Predictions of a model fitted to DFT for possibly hypothetical materials (not simulated directly)

bcc elemental potassium, (321) slab by ML-DFT-r2SCAN → surface energy γ 0.11 J m⁻²
Pb₂BiFeSe₂O₁₁ (#88) by ML-G0W0 with spin-orbit coupling → predicted bandgap 3.39 eV
CdZnTe₂ (#115), point defect Te_Cd, Δμ at the growth limit of lowest defect ΔH_f by ML-r²SCAN+rVV10 with HSE06 band edges (remark: further charges may be stable) → E_form (E_F at midgap) 1.49 eV
HfO₂-ZrO₂-Y₂O₃ glass (molar ratio 48.1:42.6:9.3) by ML-r²SCAN+rVV10 (remark: a learned potential made the glass) → density 7.23 g cm⁻³